Machine-learning estimates, not calculations

| Crystal | Functional | Remark | Work of separation [J/m²] |
|---|---|---|---|
| Tl(0001)–C49-type HfSi2(111) interface | ML-estimated r2SCAN+rVV10 | this method has passed no lab check, and failed one on pairs that react | 1.24 |
| tetragonal GeO2(110)/CdSnP2(100) | ML-estimated r2SCAN+rVV10 | - | 0.87 |
| I41md TaP(001) on P63/mmc Lu(10-11) | ML-estimated r2SCAN+rVV10 | - | 4.5 |
| P63/mmc LiO(0001) on Fm-3m Ar(111) | ML-estimated r2SCAN+rVV10 | - | 0.19 |
| Hf(0001)/TiSi2(001) [Fddd] | ML-estimated r2SCAN+rVV10 | - | 4.04 |
| Pm-3n Nb3Au(111) on Fm-3m Ni(111) | ML-estimated r2SCAN+rVV10 | - | 4.08 |
| P63/mmc MnSb(10-10) on P-421c Pd4Se(100) | ML-estimated r2SCAN+rVV10 | - | 2.71 |
| RuAl(110)/B6P(10-11) | ML-estimated r2SCAN+rVV10 | this method failed a lab check: work of separation | 4.51 |
| Co2MnSi(111)/Na2S(111) | ML-estimated r2SCAN+rVV10 | this method failed a lab check: work of separation | 0.85 |
| Sr(001)–TiSi-terminated Mn5Si3-type Ti5Si3(0001) interface | ML-estimated r2SCAN+rVV10 | this method has passed no lab check, and failed one on pairs that react | 1.74 |
| FeCo(110)/Ag2O(110) | ML-estimated r2SCAN+rVV10 | this method failed a lab check: work of separation | 2.64 |
| Ta2GaC(0001)/Mg(0001) | ML-estimated r2SCAN+rVV10 | - | 3.43 |
| I4/m Ti5Se4(100) on Pm-3m ErMg(111) | ML-estimated r2SCAN+rVV10 | - | 1.71 |
| Tl(0001)–ζ-Fe2N-type Mo2C(101) interface | ML-estimated r2SCAN+rVV10 | this method has passed no lab check, and failed one on pairs that react | 1.82 |
| LiF(100)/Pb2ZrTiO6(100) [perovskite (110)] | ML-estimated r2SCAN+rVV10 | - | 0.62 |
| Os(0001)/BaSnO3(100) | ML-estimated r2SCAN+rVV10 | this method failed a lab check: work of separation | 2.31 |
| Os(0001)–spinel-type MgGa2O4(001) interface | ML-estimated r2SCAN+rVV10 | this method failed a lab check: a work of adhesion's change between two substrates | 1.17 |
| TiSi(001)/CaMg2N2(10-11) | ML-estimated r2SCAN+rVV10 | this method failed a lab check: work of separation | 1.87 |
| VRh3(110)/SrPd2(100) | ML-estimated r2SCAN+rVV10 | - | 3.51 |
| NiSb(10-11)/Bi2O2Se(101) | ML-estimated r2SCAN+rVV10 | this method failed a lab check: work of separation | 1.2 |
| Ag(001)–Sn-terminated 211 MAX-type Zr2SnC(0001) interface | ML-estimated r2SCAN+rVV10 | this method has passed no lab check, and failed one on pairs that react | 2.01 |
| LaMg3(110)/Sr2ZnN2(001) | ML-estimated r2SCAN+rVV10 | this method failed a lab check: work of separation | 1.03 |
| TaIr3(111)/TmMg(110) | ML-estimated r2SCAN+rVV10 | - | 3.95 |
| Fe(110)–W5Si3-type Mo5Si3(101) interface | ML-estimated r2SCAN+rVV10 | this method has passed no lab check, and failed one on pairs that react | 4.32 |
| Cs2HgO2(101)/CeO2(111) | ML-estimated r2SCAN+rVV10 | - | 0.27 |
| MoN(10-10)/TaS2(0001) | ML-estimated r2SCAN+rVV10 | - | 1.33 |
| LiZn(111)/KPrS2(0001) | ML-estimated r2SCAN+rVV10 | this method failed a lab check: work of separation | 0.57 |
| Ta(110)–Mg-terminated aluminium diboride-type MgB2(0001) interface | ML-estimated r2SCAN+rVV10 | this method has passed no lab check, and failed one on pairs that react | 3.07 |
| ZrMo2(111)/Ti6O(0001) | ML-estimated r2SCAN+rVV10 | - | 5.8 |
| BaBr2(101)/MgGeN2(100) | ML-estimated r2SCAN+rVV10 | - | 0.88 |
| Ca(111)–rock salt-type MgO(001) interface | ML-estimated r2SCAN+rVV10 | this method failed a lab check: a work of adhesion's change between two substrates | 0.33 |
| I4/mmm WSi2(110) on P43212 SiO2(100) | ML-estimated r2SCAN+rVV10 | this method failed a lab check: work of separation | 2.76 |